# Properties predicted by machine learning for real and hypothetical materials (not simulated directly)

ML-HSE06 + SOC run on Al0.1875In0.8125Sb/AlSb heterostructure, coherently strained to (001)-oriented MgS0.3125Te0.6875 (remark: this method failed a lab check) finished: electron barrier from the first layer into the second = 0.44 eV
ML-r2SCAN+rVV10 with HSE06 band edges run on F-43m AlSb(110)/P4_2/mnm GeO2(100) finished: valence offset (film less substrate) = 3.42 eV
ML-r²SCAN run on Ba2Pt4Cu3 in Cmce, orthorhombic finished: plasma frequency = 2.71 eV
ML-r2SCAN+rVV10 run on P4mm BaTiO3(100) with an I4/mmm La2O2Te(102) overlayer (remark: this method failed a lab check) finished: work of separation = 1.66 J/m²
ML-HSE run on Ba2Ag2AsP in P-6m2, hexagonal finished: electronic permittivity = 10.5
ML-r²SCAN run on YNi/CdS(0001) finished: interface energy = -2.25 J/m²
ML-r2SCAN+rVV10 run on Er(OH)S in P3m1, trigonal finished: shear modulus = 40.4 GPa
ML-r2SCAN and r2SCAN+rVV10 run on LiCu2VS4 in P-42m, tetragonal finished: electronic permittivity = 5.46
ML-r²SCAN run on SmIr2Al4 in Pnma (remark: 4f levels left out) finished: predicted band gap = 0.00 eV
ML-PBEsol + SOC run on Sc2Co2Sn in Cmmm, orthorhombic finished: resistivity at 300 K = 29.0 μΩ cm
an ML model of a learned potential run on a-Ga9As9Se73S9 (at.%) finished: density = 4.07 g/cm³
an ML model of a learned potential run on a-(Al2O3)0.609(Sc2O3)0.209(SiO2)0.182 finished: density = 3.07 g/cm³
ML-r2SCAN+rVV10 with HSE06 band edges run on Pm-3m CsAu(110)/I-43d Bi4Si3O12(110) finished: valence offset (film less substrate) = 2.55 eV
ML-r2SCAN+rVV10 run on ZnIrAsS4(010) slab in Pbam, orthorhombic finished: ionization potential = 5.30 eV
ML-r²SCAN run on Hf3W in Fm-3m, cubic finished: plasma frequency = 6.38 eV
ML-r²SCAN run on BNN in P4bm, tetragonal finished: hole mass = 2.59 m_e